glassy Sn-Ga-Mg-Ba-O (cation ratio Sn:Ga:Mg:Ba = 49:29:16:6) by ML-r2SCAN with HSE06's shift (remark: a learned potential made the glass; this method failed a lab check) -> predicted Tauc optical gap 2.78 eV
junction between Ga₀.₁₈₇₅In₀.₈₁₂₅P and In₀.₄₃₇₅Al₀.₅₆₂₅As₀.₇₅P₀.₂₅ on a (001) Cd₀.₃₁₂₅Mg₀.₆₈₇₅S substrate by ML-HSE06+SOC (remark: this method failed a lab check) -> ΔE_v (In₀.₈₁₂₅Ga₀.₁₈₇₅P relative to In₀.₄₃₇₅Al₀.₅₆₂₅As₀.₇₅P₀.₂₅) -0.09 eV
CdBaS2 in Pna21, Cd on S's site by ML-r2SCAN with HSE06 band edges (remark: further charges may be stable) -> acceptor level (0/-) above E_v 2.72 eV
Ir₃Cd/amorphous ZrO₂ by ML-DFT (r2SCAN) (remark: a learned potential made the glass) -> unrelaxed work of separation 1.27 J m⁻²
glassy Ga-P-Zn-Hf-O (cation ratio Ga:P:Zn:Hf = 41:31:18:10) by ML-DFT (r2SCAN) (remark: a learned potential made the glass) -> DC dielectric constant 8.9
WCa₂C₂(011) surface in Pnma by ML-DFT (r2SCAN) -> work function Φ 2.13 eV
AuCu₃/InGaP₂(001) Schottky junction by ML-r2SCAN with HSE06 band edges (remark: this method failed a lab check) -> φ_Bn 0.92 eV
junction between Ag₀.₅K₀.₅NbO₃ and BaTiO₃ on a (001) SrTiO₃ substrate by an ML model of a dielectric-dependent hybrid+SOC (remark: this method failed a lab check) -> ΔE_v (K₀.₅Ag₀.₅NbO₃ relative to BaTiO₃) 0.16 eV
1L-PbI₂ supported on 1T-TaSe₂ by ML-r2SCAN+rVV10 -> unrelaxed work of separation W_sep 0.21 J m⁻²
InCu₃(0001) surface in P6₃/mmc by ML-RPBE -> adsorption energy of atomic chlorine at the GGA-RPBE level -0.65 eV
amorphous Al55Si33Sc12 oxide by ML-hybrid DFT (HSE06) (remark: a learned potential made the glass) -> predicted band gap including tail states 5.58 eV
junction between PbSnO₃ and NaNbO₃ on a (001) YInO₃ substrate by an ML model of a dielectric-dependent hybrid+SOC (remark: this method failed a lab check) -> ΔE_v (PbSnO₃ relative to NaNbO₃) 0.39 eV